{"formula": "(110) triclinic Pb16VZr15O48 surface", "sg": "No. 1", "xc": "ML-r2SCAN meta-GGA", "surface energy [J/m2]": 0.97}
{"formula": "orthorhombic barium monoselenide (BaSe)", "sg": "No. 36", "case": "(130)-oriented surface", "xc": "ML-r2SCAN+rVV10", "surface energy [J/m2]": 0.48}
{"formula": "(001) monoclinic La2Zn7Ti3 surface", "sg": "No. 10", "xc": "ML-r2SCAN meta-GGA", "surface energy [J/m2]": 1.28}
{"formula": "(0001) rhombohedral Au4Pd2Pt surface", "sg": "No. 166", "xc": "ML-r2SCAN meta-GGA", "surface energy [J/m2]": 0.99}
{"formula": "TaHf2N3", "sg": "P-3m1", "case": "(0001) surface", "xc": "ML-r2SCAN meta-GGA", "surface energy [J/m2]": 2.47}
{"formula": "(11-20) rhombohedral Li2Dy2Mg15 surface", "sg": "No. 166", "xc": "ML-r2SCAN meta-GGA", "surface energy [J/m2]": 0.85}
{"formula": "(10-14) rhombohedral SrYAlTiO6 surface", "sg": "No. 146", "xc": "ML-r2SCAN meta-GGA", "surface energy [J/m2]": 1.39}
{"formula": "(01-1) triclinic CaCo3Ni3B4Ru4 surface", "sg": "No. 1", "xc": "ML-r2SCAN meta-GGA", "surface energy [J/m2]": 2.23}
{"formula": "(113) tetragonal ThV2Si2C surface", "sg": "No. 123", "xc": "ML-DFT (PBEsol)", "surface energy [J/m2]": 2.17}
{"formula": "(10-1) triclinic P2OS2 surface", "sg": "No. 2", "xc": "ML-r2SCAN+D4", "surface energy [J/m2]": 0.15}
{"formula": "(21-30) hexagonal CaB surface", "sg": "No. 189", "xc": "ML-r2SCAN meta-GGA", "surface energy [J/m2]": 0.68}
{"formula": "(100) orthorhombic AgScSe2 surface", "sg": "No. 62", "xc": "ML-r2SCAN meta-GGA", "surface energy [J/m2]": 0.43}